Machine-learning estimates, not calculations

According to ML-HSE06, a nearest-neighbor pair of a N_i interstitial and a Si atom occupying an O site in monoclinic HfO2 has a binding energy in the neutral charge state of 3.45 eV.